Estimated by a model fitted to DFT

{"compound": "fcc Cu(110)/cubic Ir(111) junction", "method": "ML-predicted r²SCAN+rVV10", "ideal work of separation [J/m²]": 3.9}
{"compound": "enargite Cu3AsS4(010)/orthorhombic ZnSiN2(100) junction", "method": "ML-predicted r²SCAN+rVV10", "ideal work of separation [J/m²]": 1.23}
{"compound": "tetragonal CuAlS2(110)/orthorhombic Gd3GaO6(110) junction", "method": "ML-predicted r²SCAN+rVV10", "ideal work of separation [J/m²]": 1.44}
{"compound": "P-6m2 TaN(10-10) on Pnma PbBi2S4(001)", "method": "ML-predicted r²SCAN+rVV10", "remark": "this method failed a lab check: work of separation", "ideal work of separation [J/m²]": 0.45}
{"compound": "Fm-3m PbF2(110) on Fd-3m Mg2GeO4(110)", "method": "ML-predicted r²SCAN+rVV10", "ideal work of separation [J/m²]": 1.26}
{"compound": "cubic LaZn(110)/antiperovskite K3AuO(110) junction", "method": "ML-predicted r²SCAN+rVV10", "remark": "this method failed a lab check: work of separation", "ideal work of separation [J/m²]": 1.3}
{"compound": "I41md NbP(001) on I4/mmm In(001)", "method": "ML-predicted r²SCAN+rVV10", "ideal work of separation [J/m²]": 3.26}
{"compound": "rock-salt LiF(100)/hexagonal InN(11-20) junction", "method": "ML-predicted r²SCAN+rVV10", "ideal work of separation [J/m²]": 0.48}
{"compound": "cubic VN(100)/rhombohedral NaTmS2(0001) junction", "method": "ML-predicted r²SCAN+rVV10", "remark": "this method failed a lab check: work of separation", "ideal work of separation [J/m²]": 0.38}
{"compound": "Fm-3m NaF(100) on F-43m TaRuSb(110)", "method": "ML-predicted r²SCAN+rVV10", "ideal work of separation [J/m²]": 0.73}
{"compound": "cubic HoTl(111)/γ′-Cu3Al(100) junction", "method": "ML-predicted r²SCAN+rVV10", "ideal work of separation [J/m²]": 2.29}
{"compound": "Pbcn MgNb2O6(100) on R-3 ZnSnF6(01-12)", "method": "ML-predicted r²SCAN+rVV10", "ideal work of separation [J/m²]": 0.66}
{"compound": "monoclinic As2Te3(201)/rhombohedral SbI3(10-11) junction", "method": "ML-predicted r²SCAN+rVV10", "ideal work of separation [J/m²]": 0.19}
{"compound": "orthorhombic Ni3B(010)/trigonal Ti3O(0001) junction", "method": "ML-predicted r²SCAN+rVV10", "ideal work of separation [J/m²]": 5.76}
{"compound": "P63/mmc SrIn2P2(0001) on R-3m Ba3Nb2O8(0001)", "method": "ML-predicted r²SCAN+rVV10", "ideal work of separation [J/m²]": 0.34}
{"compound": "P63/mcm Hf5Si3(10-10) on Fm-3m Pb(100)", "method": "ML-predicted r²SCAN+rVV10", "ideal work of separation [J/m²]": 2.3}